Surrogate-model predictions

bixbyite Sc2O3, interstitial Pd (Pd_i) diffusion, singly positive by ML-predicted DFT (r2SCAN) → migration barrier 1.06 eV
cubic ZnS, complex formed by a S-site vacancy and Fe in an interstitial position by estimated hybrid DFT (HSE06) (remark: shallow levels aren't counted) → (4+/3+) transition level above the valence band 0.07 eV
tetragonal rutile SnO2, complex formed by a Hf substitutional on Sn and a Zn substitutional on Sn by ML-estimated hybrid DFT (HSE06) (remark: shallow levels aren't counted) → (0/−) acceptor level above the valence band 1 eV
diamond-cubic C, interstitial Ag (Ag_i) diffusion, net charge 0 by ML-DFT (r2SCAN) → migration barrier 1.78 eV
beta-Si3N4, complex formed by an Al substitutional on Si and Li in an interstitial position by surrogate hybrid DFT (HSE06) → E_b (> 0 is attractive) for (Al_Si-Li_i)^2- formed from Al_Si^- + Li_i^- -0.27 eV
baddeleyite-type HfO2, complex formed by a Cd substitutional on Hf and a Ta substitutional on Hf by ML-hybrid DFT (HSE06) → E_b (> 0 is attractive) for (Cd_Hf-Ta_Hf)^2- formed from Cd_Hf^2- + Ta_Hf^0 0.17 eV
zinc-blende SiC, complex formed by a Ge substitutional on Si and a Pd substitutional on Si by surrogate hybrid DFT (HSE06) → E_b (> 0 is attractive) for neutral defects -0.06 eV
zinc-blende SiGe, complex formed by a Se substitutional on Si and Cu in an interstitial position, ordered alloy structure by ML-hybrid DFT (HSE06) → E_b (> 0 is attractive) for neutral defects 0.74 eV
HfSiO4 (I41/amd, #141), complex formed by a Be substitutional on Hf and a N substitutional on O by ML-estimated hybrid DFT (HSE06) (remark: shallow levels aren't counted) → (+/0) donor level above the valence band 2.28 eV
HfZrO4 (Pc, #7), complex formed by a Zr-site vacancy and an O interstitial, ordered alloy structure by ML-predicted hybrid DFT (HSE06) (remark: shallow levels aren't counted) → (2+/0) transition level below the conduction band 4.54 eV
wurtzite GaN (P63mc), W on Ga's site next to interstitial Mn by ML-predicted hybrid DFT (HSE06) → E_b (> 0 is attractive) for (W_Ga-Mn_i)^2+ formed from W_Ga^+ + Mn_i^+ 0.42 eV
wurtzite AlN (P63mc), K on Al's site next to a vacancy of N by surrogate hybrid DFT (HSE06) (remark: shallow levels aren't counted) → (3+/2+) triple donor level above the valence band 0.3 eV
alpha-SnO (P4/nmm), Re on Sn's site next to interstitial N by estimated hybrid DFT (HSE06) (remark: shallow levels aren't counted) → (2+/+) double donor level above the valence band 0.32 eV
zinc-blende GaAs (F-43m), Sn on Ga's site next to interstitial O by ML-hybrid DFT (HSE06) → E_b (> 0 is attractive) for (Sn_Ga-O_i)^+ formed from Sn_Ga^+ + O_i^0 0 eV
MgO, complex formed by a S substitutional on O and C in an interstitial position by ML-hybrid DFT (HSE06) → E_b (> 0 is attractive) for (S_O-C_i)^4+ formed from S_O^0 + C_i^4+ 0.95 eV
zinc-blende GaP (F-43m), La on Ga's site next to Mo on Ga's site by ML-predicted hybrid DFT (HSE06) → E_b (> 0 is attractive) for (La_Ga-Mo_Ga)^+ formed from La_Ga^0 + Mo_Ga^+ 0.2 eV
c-In2O3, complex formed by a W substitutional on In and an O-site vacancy by ML-predicted hybrid DFT (HSE06) → E_b (> 0 is attractive) for (W_In-V_O)^2+ formed from W_In^3+ + V_O^+ + 2 e⁻ 0.15 eV
diamond-cubic Ge (Fd-3m), Cr on Ge's site next to Zn on Ge's site by estimated hybrid DFT (HSE06) → E_b (> 0 is attractive) for (Cr_Ge-Zn_Ge)^2- formed from Cr_Ge^0 + Zn_Ge^2- 0.07 eV
beta-Ga2O3, complex formed by a Mo substitutional on Ga and a Ga interstitial by ML-predicted hybrid DFT (HSE06) (remark: shallow levels aren't counted) → (3+/2+) triple donor level above the valence band 3.36 eV
alpha-Al2O3, complex formed by a Si substitutional on O and a Zr substitutional on Al by ML-hybrid DFT (HSE06) (remark: shallow levels aren't counted) → (3+/2+) triple donor level above the valence band 2.6 eV
InGaZnO4 (P2/m, #10), complex formed by a B substitutional on In and a Ca substitutional on Ga, ordered alloy structure by ML-predicted hybrid DFT (HSE06) (remark: shallow levels aren't counted) → (+/0) donor level above the valence band 0.42 eV
Si, complex formed by Cl in an interstitial position and Cr in an interstitial position by ML-hybrid DFT (HSE06) → E_b (> 0 is attractive) for neutral defects 1.07 eV
BeO (P63mc), Zr migration by the interstitial mechanism, wurtzite, charge +4 by ML-DFT (r2SCAN) → migration barrier 2.77 eV
YOF (R-3m), Pd migration by the interstitial mechanism, rhombohedral, charge +2 by estimated hybrid DFT (HSE06) → migration barrier 1.95 eV